Q: What does ML-HSE give for the (11-20) face of AlCl4Li10N3 (R3m) (from the bulk band edges)?
A: The IP is 4.43 eV.

Q: What does ML-r2SCAN+rVV10 give for a hexagonal NbN(10-10)/orthorhombic K2Se3(100) stack, coincidence cell 2 (remark: this method failed a lab check)?
A: The work of separation W_sep is 0.41 J m⁻².

Q: What does ML-r2SCAN+rVV10 with HSE06 band edges give for o-Zr3N4(100) with a cubic TiC(100) overlayer (remark: this method failed a lab check)?
A: The electron injection barrier is 0.48 eV.

Q: What does ML-r²SCAN give for O12Sb4Ti3 (I-43d)?
A: The modulus of elasticity in shear is 24.6 GPa.

Q: What does ML-r2SCAN+D3 give for a-Ge40Sb12Te15Se33 (at.%) (remark: a learned potential made the glass)?
A: The ΔE_f is -0.04 eV/atom.

Q: What does ML-r²SCAN give for indium rhodium oxide (InRhO3) (R-3)?
A: The modulus of elasticity in shear is 70 GPa.

Q: What does ML-HSE give for the (001) face of ordered Cs0.5Na0.5S2 (P212121) (from the bulk band edges)?
A: The IP is 4.58 eV.

Task: estimate the ML-r²SCAN result for a-SiO2–La2O3–Ta2O5 (81.7 mol% SiO2, 16 mol% La2O3, 2.4 mol% Ta2O5) (remark: a learned potential made the glass).
Answer: ΔE_f -3.14 eV/atom

Q: What does ML-HSE06+SOC give for the GaSb/Al0.5625Ga0.4375As0.4375Sb0.5625 interface, (001) orientation, at the in-plane lattice constant of InP (remark: this method failed a lab check)?
A: The conduction band discontinuity ΔE_c (positive if higher in Al0.5625Ga0.4375As0.4375Sb0.5625) is 0.13 eV.

Q: What does ML-HSE give for Al2O5Si (Pmmn)?
A: The high-frequency dielectric constant ε_∞ is 2.70.

Q: What does ML-r2SCAN with HSE06 band edges give for Al on C's site in MgB2C4 (C2/c) (remark: further charges may be stable)?
A: The (+/0) donor level above the valence band is 0.62 eV.

Task: estimate the ML-r2SCAN+U+rVV10, with HSE06's ε∞ result for FeO7SeV (P-1).
Answer: static ε_r 11.5

Task: estimate the ML-r2SCAN+rVV10 result for C4H6AgN3 (I-42d).
Answer: m_h* 3.9 m₀

Task: estimate the ML-r²SCAN result for Co4Cu2La4Pd3Sr2 (C2/c).
Answer: formation energy per atom -0.25 eV/atom

Q: What does ML-HSE06+SOC give for the ZnTe/HgxCd1−xSe (x = 0.0625) interface, (001) orientation, at the in-plane lattice constant of GaSb (remark: this method failed a lab check)?
A: The valence band discontinuity ΔE_v (positive if higher in ZnTe) is 0.74 eV.

Q: What does ML-r2SCAN, quasi-harmonic to first order give for V3Pd intermetallic (Pm-3n)?
A: The average linear CTE at 300 K (r2SCAN) is 8.1 10⁻⁶/K.

Q: What does ML-r2SCAN+rVV10 give for a neutral tellurium vacancy in stannite Ag2SnTe4Zn (Te-rich)?
A: The formation enthalpy is 1.53 eV.

Q: What does ML-HSE06+SOC give for the In0.625Ga0.375As0.0625P0.9375/InxAl1−xAs (x = 0.8125) interface, (110) orientation, at the in-plane lattice constant of Si0.95Ge0.05 (remark: this method failed a lab check)?
A: The conduction band discontinuity ΔE_c (positive if higher in In0.8125Al0.1875As) is -0.39 eV.

Q: What does ML-r²SCAN give for largely disordered LuTi on amorphous Al2O3 (remark: a learned potential made the glass)?
A: The work of adhesion W_ad for rigid separation is 4.68 J m⁻².

Q: What does ML-PBEsol+U give for strontium titanium bismuth oxide (Sr2Ti5Bi2O15) (C2/m)?
A: The high-frequency dielectric constant ε_∞ is 6.06.

Task: estimate the ML-r2SCAN+U result for barium erbium iron oxide (BaErFe4O7) (C2) (for T = 300 K).
Answer: isotope-pure lattice thermal conductivity (LTC) 2.32 W/mK

Task: estimate the ML-r²SCAN result for zirconium iron iodide (Zr2Fe2I) (P63/mmc).
Answer: predicted bandgap energy 0.00 eV

Q: What does ML-r²SCAN give for yttrium iridium nitride (YIrN) (P-6m2)?
A: The unscreened plasma frequency is 5.89 eV.

Q: What does ML-r²SCAN give for a-Ni89Si5N6 (at.%) (remark: a learned potential made the glass)?
A: The density (d) is 8.54 g/cm³.